Output of a DFT surrogate (not simulated directly)

With an ML model of a dielectric-dependent hybrid + spin-orbit coupling, we obtain for the interface of PbTiO3 with Ca0.5Pb0.5Zr0.5Hf0.5O3, pseudomorphic on CaTiO3(001) (remark: this method failed a lab check) a ΔEv (PbTiO3 relative to Ca0.5Pb0.5Zr0.5Hf0.5O3) of 0.01 eV. Calculations on Na0.5Ag0.5TaO3/KTaO3 on K0.5Ag0.5TaO3(001) with an ML model of a dielectric-dependent hybrid + spin-orbit coupling (remark: this method failed a lab check) yield a ΔEv (Na0.5Ag0.5TaO3 relative to KTaO3) of 0.52 eV. Calculations on the interface of PbHf0.5Ge0.5O3 with K0.5Ag0.5TaO3, pseudomorphic on BaTiO3(001) with an ML model of a dielectric-dependent hybrid + spin-orbit coupling (remark: this method failed a lab check) yield a ΔEv (PbHf0.5Ge0.5O3 relative to K0.5Ag0.5TaO3) of 0.59 eV. Calculations on the interface of AgNbO3 with KTaO3, pseudomorphic on CaTiO3(001) with an ML model of a dielectric-dependent hybrid + spin-orbit coupling (remark: this method failed a lab check) yield a ΔEv (AgNbO3 relative to KTaO3) of 1.33 eV. With an ML model of a dielectric-dependent hybrid + spin-orbit coupling, we obtain for the interface of BaSn0.5Ti0.5O3 with KTaO3, pseudomorphic on KTaO3(001) (remark: this method failed a lab check) a ΔEv (BaSn0.5Ti0.5O3 relative to KTaO3) of -0.02 eV. With an ML model of a dielectric-dependent hybrid + spin-orbit coupling, we obtain for the interface of SrSnO3 with PbZr0.25Sn0.75O3, pseudomorphic on La0.5Bi0.5In0.5Y0.5O3(001) (remark: this method failed a lab check) a ΔEv (SrSnO3 relative to PbZr0.25Sn0.75O3) of -1.05 eV. With an ML model of a dielectric-dependent hybrid + spin-orbit coupling, we obtain for the interface of LaScO3 with PbTiO3, pseudomorphic on NdScO3(001) (remark: this method failed a lab check) a ΔEv (LaScO3 relative to PbTiO3) of -1.14 eV. Calculations on the interface of NaSbO3 with PbZr0.25Ge0.75O3, pseudomorphic on SrHf0.5Ge0.5O3(001) with an ML model of a dielectric-dependent hybrid + spin-orbit coupling (remark: this method failed a lab check) yield a ΔEv (NaSbO3 relative to PbZr0.25Ge0.75O3) of -1.48 eV. With an ML model of a dielectric-dependent hybrid + spin-orbit coupling, we obtain for PbTi0.5Ge0.5O3/NaTaO3 on SrHf0.25Ti0.75O3(001) (remark: this method failed a lab check) a ΔEv (PbTi0.5Ge0.5O3 relative to NaTaO3) of 1.08 eV. With an ML model of a dielectric-dependent hybrid + spin-orbit coupling, we obtain for the interface of LaScO3 with YInO3, pseudomorphic on K0.5Ag0.5TaO3(001) (remark: this method failed a lab check) a ΔEv (LaScO3 relative to YInO3) of -0.12 eV. Calculations on the interface of BaSnO3 with Ba0.5Pb0.5HfO3, pseudomorphic on Ca0.5Pb0.5Zr0.75Ti0.25O3(001) with an ML model of a dielectric-dependent hybrid + spin-orbit coupling (remark: this method failed a lab check) yield a ΔEv (BaSnO3 relative to Ba0.5Pb0.5HfO3) of -1.20 eV. With an ML model of a dielectric-dependent hybrid + spin-orbit coupling, we obtain for the interface of SrZr0.25Hf0.75O3 with Ca0.5Pb0.5SnO3, pseudomorphic on SrTiTe3(001) (remark: this method failed a lab check) a ΔEv (SrZr0.25Hf0.75O3 relative to Ca0.5Pb0.5SnO3) of -1.17 eV. Calculations on the interface of β-Ga2O3 with β-Al0.75In0.5Ga0.75O3, pseudomorphic on β-AlGaO3(−201) with an ML model of a dielectric-dependent hybrid + spin-orbit coupling (remark: this method failed a lab check) yield a ΔEv (β-Ga2O3 relative to β-Al0.75In0.5Ga0.75O3) of -0.36 eV. With an ML model of a dielectric-dependent hybrid + spin-orbit coupling, we obtain for the interface of β-Ga2O3 with β-AlGaO3, pseudomorphic on β-Al1.5In0.5O3(−201) (remark: this method failed a lab check) a ΔEv (β-Ga2O3 relative to β-AlGaO3) of 0.17 eV. Calculations on the interface of Sr0.5Ca0.5TiO3 with KTa0.5Nb0.5O3, pseudomorphic on GdScO3(001) with an ML model of a dielectric-dependent hybrid + spin-orbit coupling (remark: this method failed a lab check) yield a ΔEv (Sr0.5Ca0.5TiO3 relative to KTa0.5Nb0.5O3) of 0.26 eV. With an ML model of a dielectric-dependent hybrid + spin-orbit coupling, we obtain for the interface of PbTiO3 with Ba0.5Sr0.5TiO3, pseudomorphic on SrSnO3(001) (remark: this method failed a lab check) a ΔEv (PbTiO3 relative to Ba0.5Sr0.5TiO3) of 0.78 eV.